These calculated values have been blurred a little, so none is exact.

Result for the Ga_Si defect coordinated to 2 Ge and 2 Si at site 1 in plane 4 of Si0.5Ge0.5/a-Ti0.50(Si,Ge)0.50 junction sample 1, approximate r2SCAN (VASP, relaxed, k points: 4) level, energy change on segregation from the bulk: about 0.13 eV.
Approximate r2SCAN (VASP, relaxed, cutoff ev: 420, datasets: semicore) predicts the energy change on segregation from the bulk for Se_i in the a-Ti0.50Si0.50 layer of a contact to Si (site 2, coordination 2 Ti + 6 Si, sample 1) to be -1.7 eV.
With approximate r2SCAN (Ansatz, on VASP's structure), the energy change on segregation from the bulk for the Ga_Si defect coordinated to 2 Ge and 2 Si at site 1 in plane 3 of Si0.5Ge0.5/a-Ni0.50(Si,Ge)0.50 junction sample 1 is 0.0 eV.
With the approximate HSE06 + SOC functional, the energy change on segregation from the bulk for the phosphorus dopant replacing silicon at site 1 of atomic plane 1 (coordinated by 4 Si) at the interface between silicon and amorphous Zr0.50Si0.50, sample 3 works out to about -0.94 eV.
The value we adopt for the approximate HSE06 (VASP, unrelaxed) energy change on segregation from the bulk of interstitial B in the amorphous film of an a-Ti0.33(Si,Ge)0.67/Si0.5Ge0.5 contact (site 2, coordinated by 1 Ti, sample 4) is -0.58 eV.
Approximate r2SCAN (Ansatz, on VASP's structure, spin orbit: False) predicts the energy change on segregation from the bulk for the antimony dopant replacing silicon at site 4 of atomic plane 3 (coordinated by 4 Si) at the interface between silicon and amorphous Mo0.33Si0.67, sample 2 to be about -0.7 eV.
In this work, the energy change on segregation from the bulk for Al_Si at the a-Ti0.50(Si,Ge)0.50/Si0.5Ge0.5 interface (wide sample 3, layer 3, site 1, nearest neighbors: 1 Ge, 3 Si) at the approximate r2SCAN (Ansatz, on VASP's structure) level is about -0.11 eV.
Applied to the Ga_Si defect coordinated to 2 Ge and 2 Si at site 2 in plane 2 of Si0.5Ge0.5/a-Ti0.50(Si,Ge)0.50 junction sample 3, approximate HSE06 (Ansatz, unrelaxed) gives the energy change on segregation from the bulk as -0.4 eV.
Based on approximate r2SCAN (VASP, relaxed, spin orbit: False), the energy change on segregation from the bulk for In for Ge in plane 3 (site 4, with 3 Ge and 1 Si as neighbours) at a contact of amorphous Ti0.33(Si,Ge)0.67 on Si0.5Ge0.5, sample 3 is estimated at about -0.49 eV.
In approximate r2SCAN (VASP, relaxed, spin orbit: False), the energy change on segregation from the bulk associated with indium replacing silicon at site 3 (surrounded by 1 Mo and 4 Si) in atomic plane 2 of sample 1 of an amorphous Mo0.33Si0.67 contact on silicon is -1.6 eV.
